Surrogate-model predictions

crystal  space group  case  theory  remark  result
hexagonal GaN  -  P–Cl defect pair (P_N–Cl_N)  ML-estimated HSE  -  E_bind (energy cost of separating the pair) for neutral pair from neutral constituents 0.1 eV
zinc-blende GaP  F-43m, #216  Hf–Be defect pair (Hf_Ga–Be_Ga)  ML-HSE  -  E_bind (energy cost of separating the pair) for neutral pair from neutral constituents 2.64 eV
cubic CdTe  F-43m, #216  interstitial Pt diffusion, zinc-blende, +1 charge state  ML-predicted HSE  -  migration barrier 0.5 eV
wurtzite AlN  P63mc  K on Al's site next to interstitial O  ML-estimated HSE  -  E_bind (energy cost of separating the pair) for neutral pair from neutral constituents 1.5 eV
rhombohedral YOF  R-3m, #166  interstitial Na diffusion, rhombohedral, +1 charge state  estimated r²SCAN  -  migration barrier 1.89 eV
cubic TaC  Fm-3m, #225  V_Ta-mediated F_Ta diffusion, rock-salt  ML-predicted r²SCAN  -  migration barrier 4.95 eV
h-BN  P63/mmc, #194  Sn–Mg defect pair (Sn_B–Mg_B)  ML-HSE  -  E_bind (energy cost of separating the pair) for Mg_B^× + Sn_B^• → (Mg_B–Sn_B)^• 0.95 eV
monoclinic ZrO2  P21/c, #14  Re–Cl defect pair (Re_Zr–Cl_O)  ML-estimated HSE  shallow levels aren't counted  trap level Et − Ev (+2/+1) 3.31 eV
HfSiO4  I41/amd  Y on Hf's site next to a vacancy of Hf  ML-HSE  -  E_bind (energy cost of separating the pair) for Y_Hf′ + V_Hf′′′′ → (Y_Hf–V_Hf)′′′′′ -1.12 eV
α-quartz SiO2  P3221  Be on Si's site next to interstitial Cu  ML-HSE  -  E_bind (energy cost of separating the pair) for Be_Si′′ + Cu_i^• → (Be_Si–Cu_i)′ 3.26 eV
monoclinic InGaZnO4  P2/m, #10  Sn–Be defect pair (Sn_In–Be_In), ordered alloy  estimated HSE  -  E_bind (energy cost of separating the pair) for Be_In′ + Sn_In^• → (Be_In–Sn_In)^× 0.38 eV
wurtzite ZnO  -  Sr–Sn defect pair (Sr_Zn–Sn_Zn)  ML-estimated HSE  -  E_bind (energy cost of separating the pair) for Sn_Zn^• + Sr_Zn^× → (Sn_Zn–Sr_Zn)^• -0.03 eV